Learned estimates of DFT results for real and hypothetical materials (not calculations):

Calculations on a (201̄)-oriented Gd₃ONS₂ surface (C2/m) (from the bulk band edges) with ML-HSE yield an ionization potential of 5.81 eV.
With ML-HSE, we obtain for a (110) slab of RaSr₂F₆ (radium strontium fluoride) (I4/mmm) (from the bulk band edges) an ionization potential of 8.38 eV.
Calculations on the (021) surface of NaLi2Zr6N9 (C2/m) (from the bulk band edges) with ML-r²SCAN yield an ionization potential of 4.28 eV.
Calculations on the (11-20) surface of MgCN2 (R-3m) (from the bulk band edges) with ML-HSE yield an ionization potential of 6.11 eV.